Within ML-r²SCAN+rVV10 with HSE06 band edges, the tetragonal MoSi<sub>2</sub> (110)/rhombohedral KYS<sub>2</sub> (10-14) interface (remark: this method failed a lab check) is found to have an n-type Schottky barrier height of 1.0 eV.
tetragonal ScHf<sub>4</sub>Ge<sub>3</sub> (space group I4/mcm) was studied in ML-DFT-r2SCAN, where its heat of formation equals -0.7 eV atom⁻¹.
Si vacancy in Y12SnSi4S28 (space group P1) was studied in ML-DD-RSH-CAM (remark: further charges may be stable), where its trap level E<sub>t</sub> − E<sub>v</sub> (+1/0) equals 1.4 eV.
Si on Ga's site in Ga3AlN4 (space group Pm) was studied in ML-DD-RSH-CAM (remark: further charges may be stable), where its trap level E<sub>t</sub> − E<sub>v</sub> (+1/0) equals 4.3 eV.